Estimated by a model fitted to DFT

compound, case, method, result
α-Ge, N on Ge's site next to interstitial F, ML-estimated HSE06, binding energy (positive if they attract) (Fermi level at the conduction band's bottom) 0.31 eV
zinc-blende SiGe, "nearest-neighbour configuration of an extra K atom between lattice sites and one Fe atom in place of a host Ge atom, an ordered alloy", surrogate HSE06, binding energy (positive if they attract) (Fe_Ge(0) + K_i(+1) → Fe_Ge–K_i(+1)) 0.32 eV